Machine-learning estimates, not calculations

## Cmcm NiB(110) on Pm-3m YPt3(100)
surrogate r²SCAN+rVV10 results
work per unit area to separate the interface into two free surfaces: 3.92 J/m²

## tetragonal Pt2Si(101) deposited on orthorhombic Ti9Se2(010)
surrogate r²SCAN+rVV10 results
work per unit area to separate the interface into two free surfaces: 2.69 J/m²

## scheelite-structured SrMoO4(001)–La(001) interface
surrogate r²SCAN+rVV10 results
remark: this method failed a lab check: a work of adhesion's change between two substrates
reversible work per unit area to separate the interface into two free surfaces: 1.36 J/m²

## R-3m LiCoO2(10-14) on Pm-3m CsPbBr3(110)
surrogate r²SCAN+rVV10 results
work per unit area to separate the interface into two free surfaces: 0.42 J/m²

## hexagonal NbN(10-10) deposited on cubic TmAu(100)
surrogate r²SCAN+rVV10 results
work per unit area to separate the interface into two free surfaces: 3.14 J/m²

## tetragonal AgIn5Se8(001) deposited on tetragonal Ba3In2O6(001)
surrogate r²SCAN+rVV10 results
work per unit area to separate the interface into two free surfaces: 0.45 J/m²

## cubic HfRu(100) deposited on hexagonal CdSe(10-10)
surrogate r²SCAN+rVV10 results
remark: this method failed a lab check: work of separation
work per unit area to separate the interface into two free surfaces: 1.91 J/m²

## trigonal SiTe2(10-10) deposited on cubic RhSi(100)
surrogate r²SCAN+rVV10 results
work per unit area to separate the interface into two free surfaces: 0.97 J/m²

## cubic CoSi2(111) deposited on orthorhombic Ca3VN3(010)
surrogate r²SCAN+rVV10 results
remark: this method failed a lab check: work of separation
work per unit area to separate the interface into two free surfaces: 1.43 J/m²

## Zr(0001) on NbB(010) (CrB structure)
surrogate r²SCAN+rVV10 results
remark: this method has passed no lab check, and failed one on pairs that react
reversible work per unit area to separate the interface into two free surfaces: 4.38 J/m²

## ruthenium diboride-structured OsB2(110)–Co(0001) interface
surrogate r²SCAN+rVV10 results
remark: this method has passed no lab check, and failed one on pairs that react
reversible work per unit area to separate the interface into two free surfaces: 3.93 J/m²

## cubic Nb3Pt(110) deposited on rhombohedral LaAlO3(10-14)
surrogate r²SCAN+rVV10 results
remark: this method failed a lab check: work of separation
work per unit area to separate the interface into two free surfaces: 2.16 J/m²